At the ML-r2SCAN+rVV10 level, amorphous yttrium titanium oxynitride (Ti/(Y+Ti) = 0.5, N/(N+O) = 0.29) (remark: a learned potential made the glass) shows a Young's modulus of elasticity of 126 GPa.

According to ML-r2SCAN+rVV10, a-Mg0.13Ge0.12Te0.75 (remark: a learned potential made the glass) has a Young's modulus of elasticity of 22.8 GPa.

At the ML-r2SCAN+rVV10 level, a-Ta0.85Y0.06N0.09 (ρ = 2.709 g/cm³) (remark: a learned potential made the glass) shows a Young's modulus of elasticity of 182 GPa.

According to ML-r2SCAN+rVV10, a-ZrHfOx (Zr:Hf = 60:40) (remark: a learned potential made the glass) has a Young's modulus of elasticity of 144 GPa.

According to ML-r2SCAN+rVV10, amorphous As18Se74Ti8 (remark: a learned potential made the glass) has a Young's modulus of elasticity of 15.3 GPa.

According to ML-r2SCAN+rVV10, a-C-H-Si (24 at.% H and 24 at.% Si, balance C, ρ = 2.309 g/cm³) (remark: a learned potential made the glass) has a Young's modulus of elasticity of 179 GPa.

At the ML-r2SCAN+rVV10 level, a-Si0.81Nb0.14Zr0.05O2.07 (remark: a learned potential made the glass) shows a Young's modulus of elasticity of 61 GPa.

According to ML-r2SCAN+rVV10, amorphous Si68Y23P9 oxide (remark: a learned potential made the glass) has a Young's modulus of elasticity of 70 GPa.

At the ML-r2SCAN+rVV10 level, a-In0.27As0.05S0.68 (remark: a learned potential made the glass) shows a Young's modulus of elasticity of 28.5 GPa.

According to ML-r2SCAN+rVV10, amorphous Zr49Zn29S22 oxide (remark: a learned potential made the glass) has a Young's modulus of elasticity of 95 GPa.

At the ML-r2SCAN+rVV10 level, amorphous Hf40La26Al20Ta14 oxide (remark: a learned potential made the glass) shows a Young's modulus of elasticity of 115 GPa.

According to ML-r2SCAN+rVV10, amorphous In35Se18Sb8Te39 (remark: a learned potential made the glass) has a Young's modulus of elasticity of 27.8 GPa.

According to ML-r2SCAN+rVV10, a-Ga0.43P0.44Se0.13 (remark: a learned potential made the glass) has a Young's modulus of elasticity of 73 GPa.

At the ML-r²SCAN level, Ag0.92Hf0.04Bi0.04 amorphous alloy (remark: a learned potential made the glass; the modulus is about 15% above a fully relaxed glass's) shows a Young's modulus of elasticity of 57 GPa.

At the ML-r2SCAN+rVV10 level, a-Ga0.25Sb0.41Te0.34 (remark: a learned potential made the glass) shows a Young's modulus of elasticity of 33.3 GPa.

At the ML-r2SCAN+rVV10 level, amorphous Ga66Hf26Si8 oxide (remark: a learned potential made the glass) shows a Young's modulus of elasticity of 116 GPa.

According to ML-r2SCAN+rVV10, a-Al0.75Si0.25O1.63 (remark: a learned potential made the glass) has a Young's modulus of elasticity of 130 GPa.

At the ML-r2SCAN+rVV10 level, a-Hf0.25Ge0.4Te0.35 (remark: a learned potential made the glass) shows a Young's modulus of elasticity of 49.0 GPa.

According to ML-r2SCAN+rVV10, a-Bi0.71Ti0.17Pb0.12O1.53 (remark: a learned potential made the glass) has a Young's modulus of elasticity of 44.4 GPa.

At the ML-r2SCAN+rVV10 level, a-W0.14Ta0.06S0.8 (remark: a learned potential made the glass) shows a Young's modulus of elasticity of 20.4 GPa.

At the ML-r2SCAN+rVV10 level, amorphous tantalum scandium silicon aluminum oxynitride (Sc/(Ta+Sc+Si+Al) = 0.23, Si/(Ta+Sc+Si+Al) = 0.2, Al/(Ta+Sc+Si+Al) = 0.1, N/(N+O) = 0.5) (remark: a learned potential made the glass) shows a Young's modulus of elasticity of 144 GPa.

According to ML-r2SCAN+rVV10, amorphous Hf34Au29Al22B15 oxide (remark: a learned potential made the glass) has a Young's modulus of elasticity of 98 GPa.

According to ML-r²SCAN, Co0.77Nb0.16La0.07 amorphous alloy (remark: a learned potential made the glass; the modulus is about 15% above a fully relaxed glass's) has a Young's modulus of elasticity of 120 GPa.

At the ML-r2SCAN+rVV10 level, a-Hf0.64Ca0.36O1.64 (remark: a learned potential made the glass) shows a Young's modulus of elasticity of 114 GPa.

According to ML-r2SCAN+rVV10, a-Al0.48Hf0.4Ti0.12O1.76 (remark: a learned potential made the glass) has a Young's modulus of elasticity of 150 GPa.

According to ML-r2SCAN+rVV10, a-B0.41Ca0.29Si0.26Sc0.04O1.48 (remark: a learned potential made the glass) has a Young's modulus of elasticity of 61 GPa.

According to ML-r²SCAN, Fe0.74Ta0.07P0.19 amorphous alloy (remark: a learned potential made the glass; the modulus is about 15% above a fully relaxed glass's) has a Young's modulus of elasticity of 151 GPa.

According to ML-r2SCAN+rVV10, a-La0.74Si0.13Hf0.13O1.63 (remark: a learned potential made the glass) has a Young's modulus of elasticity of 85 GPa.

At the ML-r2SCAN+rVV10 level, amorphous Si24Sn6Se51Al19 (remark: a learned potential made the glass) shows a Young's modulus of elasticity of 33.4 GPa.

At the ML-r2SCAN+rVV10 level, a-Sb0.37Te0.3Se0.33 (remark: a learned potential made the glass) shows a Young's modulus of elasticity of 20.1 GPa.

According to ML-r2SCAN+rVV10, amorphous W70La14P9Sr7 oxide (remark: a learned potential made the glass) has a Young's modulus of elasticity of 37.8 GPa.

According to ML-r2SCAN+rVV10, a-Si0.68B0.28Al0.04O1.84 (remark: a learned potential made the glass) has a Young's modulus of elasticity of 51.3 GPa.